A fitted model's guesses for known or invented materials:

With ML-HSE06+SOC, we obtain for the interface of CdSe1−xTex (x = 0.4375) with Hg0.375Zn0.625S0.25Te0.75, coherently strained to (001)-oriented CdTe (remark: this method failed a lab check) a barrier height for holes going from CdSe0.5625Te0.4375 to Hg0.375Zn0.625S0.25Te0.75 of -0.4 eV.
Calculations on Rb3NbSe4 (P-1) with ML-vdW-DF3-opt2 yield a predicted electronic band gap of 1.7 eV.